Properties predicted by machine learning for real and hypothetical materials (not first-principles results).

Calculations on monoclinic Ca2CoTaO6 (P21/m) with ML-HSE06, on the structure from r2SCAN+U yield a high-frequency relative permittivity of 4.99. With ML-r2SCAN and r2SCAN+rVV10, we obtain for cubic antiperovskite Ca3PN a high-frequency relative permittivity of 7.33. With ML-DFT (r2SCAN), we obtain for monoclinic Lu3Zr3Br2ClO9 (Cc) an ε_elec from r2SCAN of 3.89. Calculations on hexagonal Ba2GaO3 (P63mc) with ML-DFT (r2SCAN) yield a high-frequency relative permittivity of 4.41. With ML-DFT (r2SCAN), we obtain for monoclinic YTa3S9 (P21/m) an ε_elec from r2SCAN of 10.0. With ML-hybrid DFT (HSE06), we obtain for trigonal Mg3Se2S (P-3m1) a high-frequency relative permittivity of 5.55. With ML-r2SCANh, we obtain for orthorhombic LiAl2PS2 (Pnnm) a high-frequency relative permittivity of 4.67. With ML-DFT (r2SCAN), we obtain for hexagonal BaMoO4 (P63/m) a high-frequency relative permittivity of 3.15. With ML-DFT (r2SCAN), we obtain for LiPuHfS4 (Imma) a high-frequency relative permittivity of 6.58. Calculations on tetragonal Zr2SnO5 (P4/mmm) with ML-HSE06, on the structure from r2SCAN+U yield a high-frequency relative permittivity of 5.00. Calculations on Al2Ti2SnGe2O13 (P312) with ML-DFT (r2SCAN) yield a high-frequency relative permittivity of 4.23. With ML-DFT (r2SCAN), we obtain for trigonal CsNaLiSb (P-3m1) an ε_elec from r2SCAN of 6.24. Calculations on tetragonal Cd2GeSe4 (P-42m) with ML-HSE06, on the structure from r2SCANh yield a HSE06 electronic dielectric constant of 6.30. Calculations on monoclinic TiPt3S8O32 (C2/m) with ML-r2SCAN and r2SCAN+rVV10 yield a high-frequency relative permittivity of 3.39. Calculations on SrMnSn2O6 (R3) with ML-HSE06, on the structure from r2SCAN+U yield a high-frequency relative permittivity of 3.77. Calculations on monoclinic BaSrSiS4 (P21/m) with ML-hybrid DFT (HSE06) yield a high-frequency relative permittivity of 4.33. Calculations on monoclinic YAuSnS3 (P21/m) with ML-DFT (r2SCAN) yield a high-frequency relative permittivity of 9.0. Calculations on trigonal SbAlSO6 (P-31c) with ML-DFT (r2SCAN) yield a high-frequency relative permittivity of 4.16. Calculations on Ru2Si3 (P-4c2) with ML-hybrid DFT (HSE06) yield a high-frequency relative permittivity of 17.9. Calculations on Na6CdCl8 (Fm-3m) with ML-DFT (r2SCAN) yield a high-frequency relative permittivity of 2.46. With ML-hybrid DFT (HSE06), we obtain for ZnAl2GeN4 (I-42m) a high-frequency relative permittivity of 4.65. With ML-r2SCAN+U and HSE06, we obtain for tetragonal CoInCrO4 (P4122) a high-frequency relative permittivity of 4.34. Calculations on Mg3CdTe4 (P-43m) with ML-r2SCAN and r2SCAN+rVV10 yield a high-frequency relative permittivity of 5.51. Calculations on triclinic Cs3CoSnMo2P2O16 (P-1) with ML-hybrid DFT (HSE06) yield a high-frequency relative permittivity of 2.88.